Surrogate-model predictions

With ML-predicted r2SCAN, we obtain for I(O) diffusing via V(O) [+3] in MgO (Fm-3m) (rock-salt) a rate-limiting migration barrier of 3.29 eV. Calculations on the Au_Si-N_Si complex in 4H-SiC with ML-predicted HSE06 yield a neutral binding energy of 2.36 eV.